Estimated by a model fitted to DFT

We ran estimated r²SCAN+rVV10 on CuAl₂ (110) (I4/mcm) with a MoP (101̄1) (P6̄m2) overlayer and found that its work of separation (WoS) is 3.27 J m-2. When RuO₂ (110) (P4₂/mnm) with a MoSi₂ (001) (I4/mmm) overlayer is calculated with estimated r²SCAN+rVV10, the work of separation (WoS) is 3.59 J m-2. When P63/mmc Hf2S(0001) on Im-3m Cs(110) is calculated with estimated r²SCAN+rVV10, the work of separation (WoS) is 1.29 J m-2. We ran estimated r²SCAN+rVV10 on Ni₃S₂ (101̄1) (R32) with an YAg (110) (Pm3̄m) overlayer and found that its work of separation (WoS) is 2.46 J m-2. We ran estimated r²SCAN+rVV10 on CuAu₃ (100) (Pm3̄m) with a TaSe₃ (001) (P2₁/m) overlayer and found that its work of separation (WoS) is 1.24 J m-2. We ran estimated r²SCAN+rVV10 on Ga(010) on YB2(10−11) (aluminium diboride structure) (remark: this method has passed no lab check, and failed one on pairs that react) and found that its interfacial cleavage energy is 2.42 J m-2. When Sr (001) in contact with BaO-terminated BaSnO₃ (001) is calculated with estimated r²SCAN+rVV10 (remark: this method failed a lab check: a work of adhesion's change between two substrates), the interfacial cleavage energy is 0.88 J m-2. We ran estimated r²SCAN+rVV10 on P4/nmm ThOS(001) on F-43m AlP(100) and found that its work of separation (WoS) is 1.06 J m-2. When Ga₃PO₇ (112̄0) (R3m) with a TaMoN (001) (P4/nmm) overlayer is calculated with estimated r²SCAN+rVV10 (remark: this method failed a lab check: work of separation), the work of separation (WoS) is 2.18 J m-2. When ScS (100) (Fm3̄m) with a NiSi₂ (110) (Fm3̄m) overlayer is calculated with estimated r²SCAN+rVV10, the work of separation (WoS) is 1.53 J m-2. When Fm-3m TbAs(100) on P42/mnm RuO2(100) is calculated with estimated r²SCAN+rVV10, the work of separation (WoS) is 2.1 J m-2. We ran estimated r²SCAN+rVV10 on Pm-3m Ni3Si(111) on Pm-3m ThRh3(100) and found that its work of separation (WoS) is 4.33 J m-2. When CaAg (010) (Cmcm) with a SiTe₂ (011̄1) (P3̄m1) overlayer is calculated with estimated r²SCAN+rVV10, the work of separation (WoS) is 1.71 J m-2. When Y₅Ge₃ (0001) (P6₃/mcm) with an In (101) (I4/mmm) overlayer is calculated with estimated r²SCAN+rVV10, the work of separation (WoS) is 2.18 J m-2. When Cmcm Hf3AlN(010) on Fm-3m YH2(111) is calculated with estimated r²SCAN+rVV10, the work of separation (WoS) is 2.27 J m-2. When Ga₂Se₃ (010) (Cc) with a CoPt (100) (P4/mmm) overlayer is calculated with estimated r²SCAN+rVV10 (remark: this method failed a lab check: work of separation), the work of separation (WoS) is 1.84 J m-2.